crystalline Zr₃Nb/HfO₂ stack, with 4.5 O/nm² at the interface
functional: ML-r2SCAN
remark: a learned potential made the glass
unrelaxed work of separation: 3.40 J/m²